Estimates for ideal, clean interfaces

{"compound": "Rb2SnCl6(111)/Rb2PbCl6(111)", "method": "ML-r2SCAN+rVV10", "work of separation [J/m²]": 0.31}
{"compound": "Ba3In2O6(001)/CuGaS2(110)", "method": "ML-r2SCAN+rVV10", "work of separation [J/m²]": 0.54}
{"compound": "As2Se3(010)/LaCuOSe(100)", "method": "ML-r2SCAN+rVV10", "work of separation [J/m²]": 0.5}
{"compound": "tetragonal ZrO2(100)/Sr2SnS4(010)", "method": "ML-r2SCAN+rVV10", "work of separation [J/m²]": 0.93}